# Approximate values from a learned model for real and hypothetical materials

an ML model of the study of adsorption in HSE06 (starting from r2SCAN+rVV10's structures) run on CsInBrCl(10-1) surface (C2) finished: CO adsorption energy (HSE06) = -0.01 eV
ML-RPBE run on Pt2Fe3Bi(01-13) surface (P-3m1) finished: DFT-RPBE adsorption energy E_ads of H = -0.27 eV
ML-DFT-r2SCAN run on Mn2Nb2O7 (C2), (001) surface finished: r2SCAN Ead(H2O) = -0.96 eV
ML-RPBE run on BaPdP2 (Cmcm), (010) surface finished: DFT-RPBE adsorption energy E_ads of N = 0.27 eV